## Cu3 F12 Li4 Pb1 (space group No. 204)
ML-r²SCAN results
non-SOC r2SCAN band gap: 1.99 eV

## Ag3 O3 Se1 V1 (space group No. 161)
ML-r²SCAN results
non-SOC r2SCAN band gap: 1.53 eV

## Ga5 Nd3 O14 Si1 (space group No. 143)
ML-r²SCAN results
remark: 4f levels left out
non-SOC r2SCAN band gap: 4.45 eV

## Bi1 Pt2 Sb1 Sc2 (space group No. 6)
ML-r²SCAN results
non-SOC r2SCAN band gap: 0.36 eV

## Au2 F16 K1 Li1 Pd3 (space group No. 163)
ML-r²SCAN results
non-SOC r2SCAN band gap: 0.69 eV

## Ag1 As1 Sr1 (space group No. 109)
ML-r²SCAN results
non-SOC r2SCAN band gap: 0.28 eV

## Ag1 Br2 Cs1 (space group No. 129)
ML-r²SCAN results
non-SOC r2SCAN band gap: 2.57 eV

## O5 Sb2 Ti1 (space group No. 8)
ML-r²SCAN results
non-SOC r2SCAN band gap: 2.40 eV

## Bi6 Mo1 O18 Ti3 (space group No. 1)
ML-r²SCAN results
non-SOC r2SCAN band gap: 2.47 eV

## Ba3 Nb4 O21 Ti4 (space group No. 15)
ML-r²SCAN results
non-SOC r2SCAN band gap: 2.57 eV

## pertechnetyl fluoride (space group No. 13)
ML-r²SCAN results
non-SOC r2SCAN band gap: 2.82 eV

## NaBi3O2(PO4)2 (space group P1)
ML-r²SCAN results
non-SOC r2SCAN band gap: 3.81 eV

## Br6 La1 Li1 Sn1 (space group No. 163)
ML-r²SCAN results
non-SOC r2SCAN band gap: 3.03 eV

## Ba1 C2 O6 Sr1 (space group No. 221)
ML-r²SCAN results
non-SOC r2SCAN band gap: 4.76 eV

## Bi1 Na1 O8 S1 W1 (space group No. 82)
ML-r²SCAN results
non-SOC r2SCAN band gap: 4.15 eV

## Bi1 F8 I1 (space group No. 54)
ML-r²SCAN results
non-SOC r2SCAN band gap: 4.26 eV

## Ag1 Be1 Br12 Ca3 Cs1 Cu2 (space group No. 2)
ML-r²SCAN results
non-SOC r2SCAN band gap: 2.91 eV

## Ca2SrSe3 (space group P-3m1)
ML-r²SCAN results
non-SOC r2SCAN band gap: 2.50 eV

## Ga2 Mg1 O6 Si1 (space group No. 15)
ML-r²SCAN results
non-SOC r2SCAN band gap: 3.66 eV

## CsNbH2Cl8 (space group P-1)
ML-r²SCAN results
non-SOC r2SCAN band gap: 2.63 eV

## Cs2SnOS2 (space group C2/m)
ML-r²SCAN results
non-SOC r2SCAN band gap: 3.06 eV

## Cd1 Cl6 Ge2 (space group No. 12)
ML-r²SCAN results
non-SOC r2SCAN band gap: 3.31 eV

## Cs2 F12 In2 Sc1 Tl1 (space group No. 4)
ML-r²SCAN results
non-SOC r2SCAN band gap: 5.12 eV

## Ba3 O21 Ta4 Ti4 (space group No. 15)
ML-r²SCAN results
non-SOC r2SCAN band gap: 2.76 eV

## KGeF5 (space group Imm2)
ML-r²SCAN results
non-SOC r2SCAN band gap: 6.41 eV

## Bi3 Sb1 Sr6 (space group No. 14)
ML-r²SCAN results
non-SOC r2SCAN band gap: 0.80 eV

## C$_{11}$H$_{12}$Br$_{4}$O (space group No. 2)
ML-r²SCAN results
non-SOC r2SCAN band gap: 3.48 eV

## La2NSBr (space group C2/m)
ML-r²SCAN results
non-SOC r2SCAN band gap: 2.24 eV

## B3 Cu4 O9 Rb1 (space group No. 40)
ML-r²SCAN results
non-SOC r2SCAN band gap: 1.50 eV

## P2 Ra1 Sr2 (space group No. 139)
ML-r²SCAN results
non-SOC r2SCAN band gap: 1.30 eV

## CaZnZrO4 (space group Imma)
ML-r²SCAN results
non-SOC r2SCAN band gap: 3.47 eV

## B4 H16 Rb1 Y1 (space group No. 150)
ML-r²SCAN results
non-SOC r2SCAN band gap: 6.35 eV